Estimates, from a fitted model

# ML-estimated high-frequency dielectric constant; ML-estimated fundamental gap [electron volts]; ML-estimated volume per atom [Å³]; ML-estimated melting point [K]; ML-estimated Young's modulus E [GPa]
CsZr2Pb7F23: 3.01, 5.12, 15.96, 961, 47
Ga2Cd6Ba9As12: 10.3, 0.80, 29.3, 1462, 63
Al2CaSr6Si2O14: 3.14, 6.33, 13.25, 1959, 150
Ge2.8Si0.2Bi3O10.5: 4.38, 3.72, 14.65, 1259, 90
ZnSc2BaSe5: 6.9, 1.71, 24.6, 1549, 75
CsNdSn2S6: 5.7, 2.04, 27.1, 1177, 43
SnCoO3: 4.06, 2.31, 11.24, 1900, 190
In0.99B0.01P: 9.6, 1.34, 25.1, 1274, 90